Surrogate-model predictions for real and hypothetical materials (not simulated directly):

ML-r2SCAN+rVV10 run on monolayer WSSe (S side down) on HfTe2 finished: unrelaxed work of separation W_sep = 0.3 J/m2
ML-r2SCAN run on PtBi2/GaSb(110) metal-semiconductor junction finished: interfacial energy per unit area (γ_int) = 0.6 J/m2
ML-r2SCAN run on MnAuSn [F-43m], (210) surface finished: surface formation energy = 1.1 J/m2
ML-r2SCAN run on strontium magnesium oxide (SrMg2O3) [No. 12], (001) facet finished: surface formation energy = 0.8 J/m2
an ML model of an optimally tuned hybrid with spin-orbit coupling run on SiMo2O8 [C2/m] finished: predicted bandgap energy = 4.4 eV
ML-r2SCAN run on intermetallic Li2PtIn8 [No. 225] finished: ΔEf = -0.3 eV per atom
ML-r2SCAN with HSE06 band edges run on aluminum tin oxide (Al4SnO7) [No. 31], titanium incorporated on the aluminum sublattice (remark: further charges may be stable) finished: E(0/+) - E_VBM = 3.0 eV
ML-r2SCAN and r2SCAN+rVV10 run on rubidium nickel vanadium sulfide (Rb2NiVS4) [No. 70] finished: static dielectric constant ε0 = 8
ML-r2SCAN+rVV10 run on amorphous Ta13P8Y6Se73 (remark: a learned potential made the glass) finished: density = 5.1 g/cc
ML-r2SCAN+rVV10 run on amorphous 51.5Ta2O5·48.5ZrO2 (remark: a learned potential made the glass) finished: density = 7.1 g/cc
an ML model of the study of a defect (r2SCAN, against HSE06's band edges) run on Sr3MoO6 [R-3], W on Mo's site (remark: further charges may be stable) finished: energy of formation of the defect with the Fermi energy at the gap centre, in the growth limit that favours it = 0.1 eV
ML-r2SCAN run on intermetallic InAu(11-20) surface [No. 187] finished: work function = 4.3 eV
ML-r2SCAN+U+rVV10 run on manganese cobalt tungsten oxide (Mn4Co2W3O15) [No. 15] finished: incompressibility = 135 GPa
ML-r2SCAN run on potassium tungsten nitride (K3WN3) [No. 63] finished: shear modulus = 22 GPa
ML-r2SCAN run on amorphous Sc38Sn34W28 oxide (remark: a learned potential made the glass) finished: DC dielectric constant = 15
ML-HSE06 run on magnesium nickel oxide (Mg2NiO3) [No. 12] finished: electronic contribution to the dielectric constant = 3.5
ML-r2SCAN+rVV10 with HSE06 band edges run on single-layer MoSi2N4 contacted by Sn(101) (remark: this method failed a lab check) finished: Ec − EF at the interface = 0.4 eV
ML-r2SCAN run on intermetallic VPd5Cu4(001) surface [No. 51] finished: work function = 4.8 eV
ML-r2SCAN run on K10LaSi3O15N [No. 146] finished: predicted bandgap energy = 1.5 eV
ML-r2SCAN run on intermetallic Y8IrGa2 [No. 12] finished: shear modulus = 26 GPa
ML-r2SCAN run on magnesium copper oxide (MgCu3O8) [No. 71] finished: incompressibility = 145 GPa
an ML model of the study of adsorption in HSE06 (starting from r2SCAN+rVV10's structures) run on strontium lead selenide (Sr4PbSe5) [No. 87], (101) facet finished: DFT-HSE06 adsorption energy of atomic oxygen = 1.8 eV
ML-r2SCAN run on TiY/a-ZrO2 gate stack (remark: a learned potential made the glass) finished: unrelaxed work of separation = 4.6 J/m2
ML-r2SCAN run on Hf3Sn2C2 [R-3m], (0001) surface finished: surface formation energy = 0.5 J/m2